Estimated by a model fitted to DFT

- MgO (space group Fm-3m), 0 state of Re_i, rock-salt: surrogate HSE06 kinetic barrier to long-range diffusion 0.93 eV
- Al2O3 (space group C2/m), Te migration by the vacancy mechanism, θ-phase, on O's site, paired with a vacancy of O, charge 0: surrogate r2SCAN energy barrier for diffusion (excluding formation) 4.16 eV
- α-quartz SiO2, diffusing C interstitials with charge -2: ML-predicted r2SCAN long-range migration barrier 2.06 eV
- La2O3 (space group P-3m1), interstitially diffusing I with charge -1, hexagonal: surrogate r2SCAN migration enthalpy 0.9 eV
- bixbyite Y2O3, -2 state of Nb(Y) diffusing via V(Y): ML-predicted r2SCAN migration barrier 3.19 eV
- fluorite CaF2, interstitial Ga carrying total charge +1: surrogate r2SCAN migration energy 1.19 eV
- InP (space group F-43m), C hopping via vacancies, zinc-blende, on P's site, paired with a vacancy of P, charge +2: ML-r2SCAN kinetic barrier to long-range diffusion 2.17 eV
- ZnSe, Cr in interstitial configuration, q = 0, zinc-blende: surrogate r2SCAN kinetic barrier to long-range diffusion 0.62 eV
- GaSb, +2 state of interstitial Mn, zinc-blende: surrogate r2SCAN energy barrier for diffusion (excluding formation) 0.59 eV
- LaAlO3 (space group R-3c), interstitial Cr in the +3 charge state, rhombohedral: ML-predicted r2SCAN kinetic barrier to long-range diffusion 2.14 eV
- HfO2 (space group P21/c), interstitial Si diffusion, monoclinic, charge 0: ML-estimated r2SCAN long-range migration barrier 2.3 eV
- SiC, As interstitial with charge +3, 4H: ML-HSE06 migration barrier 2.43 eV
- zinc-blende AlAs, +2 state of C on the As site paired with a As vacancy: ML-estimated r2SCAN kinetic barrier to long-range diffusion 2.36 eV
- BAs, Mo_B–V_B complex with charge 0, zinc-blende: ML-HSE06 energy barrier for diffusion (excluding formation) 4 eV
- ZnO (space group P63mc), Mo_i carrying total charge +4, wurtzite: estimated r2SCAN diffusion barrier 1.37 eV
- ZrSiO4, interstitially diffusing Ge carrying total charge +2, zircon-type: ML-estimated HSE06 migration barrier 0.63 eV
- LiTaO3 (space group R3c), interstitial tin diffusion, rhombohedral, charge +4: ML-predicted r2SCAN migration enthalpy 3.12 eV
- TiSi2, substitutional Se on the Si sublattice diffusing with a Si vacancy, C54: ML-r2SCAN kinetic barrier to long-range diffusion 1.03 eV
- Ga2O3 (space group C2/m), Ni migration by the vacancy mechanism, β-phase, on Ga's site, paired with a vacancy of Ga, charge -2: ML-HSE06 energy barrier for diffusion (excluding formation) 2.4 eV
- Sc2O3 (space group Ia-3), Sn interstitial carrying total charge +4, bixbyite: estimated r2SCAN energy barrier for diffusion (excluding formation) 2.2 eV
- NiSi2, interstitially diffusing F, fluorite-type: ML-predicted r2SCAN long-range migration barrier 0.71 eV
- diamond, -1 state of Al(C) diffusing via V(C): ML-HSE06 migration barrier 8.22 eV
- BeO (space group P63mc), titanium migration by the interstitial mechanism, wurtzite, charge +2: ML-predicted HSE06 long-range migration barrier 1.28 eV
- quartz-type GeO2, mobile interstitial Mn in the 0 charge state: estimated r2SCAN hopping barrier for long-range diffusion 0.37 eV
- GaN (space group P63mc), Te migration by the vacancy mechanism, wurtzite, on N's site, paired with a vacancy of N, charge -2: ML-estimated r2SCAN migration energy 4.56 eV
- CdTe (space group F-43m), interstitial W atom carrying total charge +2, zinc-blende: ML-predicted r2SCAN migration barrier 0.91 eV
- anatase TiO2, interstitially diffusing Fe [0]: surrogate HSE06 kinetic barrier to long-range diffusion 0.85 eV
- SnO, Co interstitial [+3], tetragonal: ML-estimated r2SCAN migration barrier 0.88 eV
- HfSiO4 (space group I41/amd), copper migration by the interstitial mechanism, zircon-type, charge 0: estimated r2SCAN migration barrier 0.14 eV
- AlN (space group P63mc), Cr interstitial in the +1 charge state, wurtzite: ML-r2SCAN long-range migration barrier 2.16 eV
- Ru (space group P63/mmc), Cu hopping via vacancies, hcp, on Ru's site, paired with a vacancy of Ru: ML-r2SCAN long-range migration barrier 2.08 eV
- bulk 2H-WSe2, Zr(i) with charge +2: estimated r2SCAN activation energy for migration 1.69 eV